Approximate values: calculated results with some random noise added.

Q: What is the approximate hybrid DFT (HSE06) energy at the Si site in the second atomic layer of Si0.75Ge0.25 relative to the main interface site for B in place of Ge or Si at the interface of Si on Si0.75Ge0.25(001) (1.66×10¹⁴ per cm²) (remark: the alloy is an ordered stand-in)? A: 0.01 eV.
Property: total energy with the impurity replacing Si in the first atomic layer of Si minus that with it at the main interface site; system: the Si0.5Ge0.5/Si(111) heterojunction with Se on an interfacial Ge or Si site (areal density 1.95 × 10¹⁴ cm⁻²) (remark: the alloy is an ordered stand-in); approximate DFT (r2SCAN) value: 0.00 eV.
At the approximate DFT (r2SCAN) level, the E_rel (Ga site, GaAs interior, main interface site = 0) for boron substituted for gallium or indium at the interface between In0.5Ga0.5P and the GaAs(001) substrate (areal density 1.56 × 10¹⁴ cm⁻²) is 0.03 eV.
Question: For the Si0.75Ge0.25/Si(110) heterojunction with Tl on an interfacial Ge or Si site (areal density 1.19 × 10¹⁴ cm⁻²) (remark: the alloy is an ordered stand-in), what is the substitutional impurity energy in the fifth atomic plane of silicon, referenced to the principal interfacial site in approximate DFT (r2SCAN)? Answer: about 0.1 eV.
System: the Ge/Si(110) heterostructure with an interfacial Ge or Si atom replaced by Sn (areal density 1.59 × 10¹⁴ cm⁻²); functional: approximate hybrid DFT (HSE06); solute energy relative to the main interface site (Si site, third atomic layer on the Si side): about 0.0 eV.
In approximate hybrid DFT (HSE06), the E_rel (P site, In0.5Ga0.5P interior, main interface site = 0) associated with Te in place of P at the interface of In0.5Al0.5P on In0.5Ga0.5P(001) (1.55×10¹⁴ per cm²) is 0.0 eV.
The entry for the Ge/Si(001) heterostructure with an interfacial Ge or Si atom replaced by Sn (areal density 1.69 × 10¹⁴ cm⁻²) records the approximate hybrid DFT (HSE06) total energy with the impurity replacing Si in the first atomic layer of Si minus that with it at the main interface site as about 0.0 eV.
The table lists the approximate hybrid DFT (HSE06) site energy w.r.t. the main interface site (substituting for N, 4th GaN atomic layer) for substitutional P on the N site at the AlN/GaN(0001) interface (areal density 2.85 × 10¹⁴ cm⁻²) as 0.03 eV.
Property: energy of an interstitial at the interface relative to the main interface site; system: F as an interstitial at the interface of Ge on Si(110) (1.59×10¹⁴ per cm²); approximate hybrid DFT (HSE06) value: 0.00 eV.
At the approximate DFT (r2SCAN) level, the relative energy ΔE (substituting for Ga in GaAs atomic layer 7, main interface site = 0) for zinc substituted for gallium or indium at the interface between In0.25Ga0.75As and the GaAs(001) substrate (areal density 1.56 × 10¹⁴ cm⁻²) is about 0.13 eV.
For substitutional In on the Si site at the GaP/Si(001) interface (areal density 1.69 × 10¹⁴ cm⁻²), the energy at the substitutional site in the second Si atomic layer relative to the main interface site expected from approximate DFT (r2SCAN) is about 0.76 eV.
The short answer is that the approximate DFT (r2SCAN) E(interstitial in Si interior) − E(main interface site) for the Ge/Si(111) heterostructure with an interfacial Ge or Si atom replaced by N (areal density 1.95 × 10¹⁴ cm⁻²) (remark: another sort of site lies lower) is about -0.1 eV.
Within the approximate DFT (r2SCAN) approximation, the relative energy ΔE (substituting for As in GaAs atomic layer 7, main interface site = 0) for Bi in place of As or P at the interface of In0.5Ga0.5P on GaAs(001) (1.56×10¹⁴ per cm²) takes the value about -0.09 eV.
